Q: What does ML-r2SCAN+rVV10 give for a-Ca<sub>21.6</sub>Nb<sub>16.3</sub>O<sub>62.2</sub> (remark: a learned potential made the glass)?
A: The energy of formation is -3.1 eV atom⁻¹.

Q: What does ML-r2SCAN+rVV10 give for a-SbTeS (atomic ratio Sb:Te:S = 13:78:9) (remark: a learned potential made the glass)?
A: The Young's modulus is 20 GPa.

Q: What does ML-DFT (r2SCAN) give for the Ag_Cu + Cu_Ag antisite pair in AgCu<sub>2</sub>PS<sub>4</sub> in Pmn2<sub>1</sub>, No. 31 (charge: 0)?
A: The site-exchange energy for two neighboring atoms is 0.3 eV.

Q: What does ML-r2SCAN+rVV10 give for the (010) surface of Al8ZnTe3Se10 in P1 (from the bulk band edges)?
A: The ionization potential is 6.1 eV.

Task: estimate the ML-DFT (r2SCAN) result for the (02-1) La<sub>2</sub>Y<sub>3</sub>ScV<sub>6</sub>O<sub>24</sub> surface in P-1, No. 2.
Answer: ionization potential 7.3 eV

Q: What does ML-DFT (r2SCAN) give for the (112) Ta<sub>3</sub>Ru<sub>4</sub>Zn surface in Pmmm, No. 47?
A: The work function is 4.7 eV.

Q: What does ML-DFT (r2SCAN) give for the (010) Li<sub>7</sub>H<sub>5</sub>O surface in Cmcm, No. 63?
A: The surface energy is 0.4 J m⁻².

Q: What does ML-r2SCAN+U give for LiSrF<sub>3</sub> in Pm-3m, No. 221?
A: The hole effective mass is 2.8 m₀.

Q: What does ML-DFT (r2SCAN) give for CsLiAs<sub>6</sub>O<sub>16</sub> in I4mm, No. 107?
A: The electronic part of the relative permittivity (ε<sub>el</sub>) is 3.4.

Q: What does ML-r2SCAN+rVV10 with HSE06 band edges give for a hexagonal Hf<sub>2</sub>S(10-12) contact to rock-salt MgO(100) (remark: this method failed a lab check)?
A: The n-type barrier height is 1.9 eV.

Task: estimate the ML-r2SCAN with hybrid band edges result for Y<sub>0.7</sub>Ge<sub>0.3</sub>O<sub>1.41</sub>N<sub>0.16</sub>/GaN (remark: a learned potential made the glass; this method failed a lab check).
Answer: electron injection barrier 1.4 eV

Q: What does ML-DD-RSH-CAM give for N substituting for O in AgZn<sub>2</sub>GaO<sub>4</sub> in I-42m, No. 121 (remark: further charges may be stable)?
A: The ε(0/−) − E<sub>v</sub> is 2.3 eV.